compound & symmetry & system & functional & remark & result \\
\hline
Cs2Au2CdBi2 & Ibam & - & ML-r2SCAN & - & ΔE_f -0.36 eV per atom \\
SiGe (50% Ge)/SiGe (12.5% Ge) (substrate: Ge(001)) & - & - & ML-HSE06+SOC & this method failed a lab check & E_v(Si0.5Ge0.5) - E_v(Si0.875Ge0.125) 0.17 eV \\
C2O5Zr & P212121, #19 & - & ML-HSE06 & - & estimated band-gap energy 4.43 eV \\
BaCaCoLa2 & P4/mmm, #123 & - & ML-r2SCAN & - & Drude plasma energy ħΩ_p 2.55 eV \\
amorphous Ga49In33Al13La5 oxide & - & - & ML-r2SCAN+rVV10 & a learned potential made the glass & formation energy -2.18 eV per atom \\
BHf3N2 & Immm, #71 & - & ML-r2SCAN & - & Drude plasma energy ħΩ_p 5.42 eV \\
GeSi15C16 & I-43m & - & ML-HSE06 & - & estimated band-gap energy 2.69 eV \\
Ag2GeSe4Zn & I-4, #82 & In substituting for Zn, in the growth that favours it most & ML-r2SCAN with HSE06 band edges & further charges may be stable & energy of defect formation with the Fermi level at the gap centre 0.21 eV \\